ML-r2SCAN+U predicts that IrScFeO6 (No. 163) (remark: without LO-TO splitting) has a top zone-centre optical mode of 717 cm^-1.
ML-r2SCAN gives In2Hf4GeP6 (No. 160) (remark: without LO-TO splitting) a top zone-centre optical mode of 362 cm^-1.
ML-r2SCAN gives BiCa4PO (No. 107) (remark: without LO-TO splitting) a top zone-centre optical mode of 384 cm^-1.
ML-HSE06 predicts that VBiCa2O6 (No. 36) (remark: without LO-TO splitting) has a top zone-centre optical mode of 897 cm^-1.